Machine-learning estimates, not calculations

Within surrogate r2SCAN+rVV10, Fm-3m Cu(100) on P63/mmc Co(10-11) is found to have an interface separation energy of 3.62 J m-2.
Pd3S(111) covered by V3Si(100) was studied in surrogate r2SCAN+rVV10, where its interface separation energy equals 4.35 J m-2.
Within surrogate r2SCAN+rVV10, BaNiO3(10-10) covered by Dy(10-11) (remark: this method failed a lab check: work of separation) is found to have an interface separation energy of 3.97 J m-2.
Within surrogate r2SCAN+rVV10, RuO2(110) covered by ScNi2(110) is found to have an interface separation energy of 4.34 J m-2.
WSe2(0001) covered by LaAsTe(001) was studied in surrogate r2SCAN+rVV10, where its interface separation energy equals 0.35 J m-2.
Within surrogate r2SCAN+rVV10, ZrTe(10-11) covered by Pd2B(110) is found to have an interface separation energy of 2.54 J m-2.
Within surrogate r2SCAN+rVV10, NdB6(111) covered by Ti3AlN(100) is found to have an interface separation energy of 2.59 J m-2.
Within surrogate r2SCAN+rVV10, MoSi2(110) covered by ZrB12(111) is found to have an interface separation energy of 4.03 J m-2.
Within surrogate r2SCAN+rVV10, Fd-3m ScNi2(100) on Pmmn TaNi3(010) is found to have an interface separation energy of 4.34 J m-2.
Within surrogate r2SCAN+rVV10, FeSi(110) covered by RuO2(100) (remark: this method failed a lab check: work of separation) is found to have an interface separation energy of 3.93 J m-2.
Pnma PdSi(101) on R3m KBrO3(11-20) was studied in surrogate r2SCAN+rVV10 (remark: this method failed a lab check: work of separation), where its interface separation energy equals 1.16 J m-2.
Within surrogate r2SCAN+rVV10, Pd(111) deposited on Ti-terminated Ti5Si3(10−11) (Mn5Si3 structure) (remark: this method has passed no lab check, and failed one on pairs that react) is found to have a work of interfacial separation per unit area of 4.63 J m-2.
BaTe3(100) covered by Zr2Ni(110) was studied in surrogate r2SCAN+rVV10 (remark: this method failed a lab check: work of separation), where its interface separation energy equals 3.03 J m-2.
Within surrogate r2SCAN+rVV10, CuZn(110) deposited on Ca-terminated CaSnO3(010) (orthorhombic perovskite structure) (remark: this method failed a lab check: a work of adhesion's change between two substrates) is found to have a work of interfacial separation per unit area of 0.96 J m-2.
Within surrogate r2SCAN+rVV10, Sr3SnO(110) covered by Zr2Se(100) is found to have an interface separation energy of 0.81 J m-2.
Within surrogate r2SCAN+rVV10, Th(110) covered by PtGe2(110) is found to have an interface separation energy of 3.18 J m-2.